Estimates, from a fitted model

# ML-estimated hardness [GPa]; ML-estimated Debye temperature θ_D [K]; ML-estimated formation enthalpy [eV/atom]; ML-estimated total thermal conductivity [W/(m K)]
ScSiTe3 1.9 193 -0.80 1.81
sodium carbodiimide 1.6 404 -0.51 6.2
Hf2.66Ni2Sn0.34 10 284 -0.55 10.9
La0.15Nd0.85Al0.93Ge0.98 4.0 385 -0.75 2.08
ScRh3O0.61C0.39 5.6 369 -0.95 7.2
ordered Al0.125In0.875Sb 2.8 211 -0.17 4.66
ClAg0.99Cu0.01 0.10 156 -0.65 0.79
CaLi3Ba3SiSb5 2.9 222 -0.89 1.21